Estimated by a model fitted to DFT

With ML-hybrid DFT (HSE06), we obtain for a complex of vanadium in an interstitial position and substitutional zinc in diamond cubic silicon (remark: shallow levels aren't counted) a transition level above valence band (+1/0) of 0.44 eV.